According to ML-DFT-r2SCAN, AsGeZr$_{2}$ (Cmcm) has a bulk modulus of 122 GPa.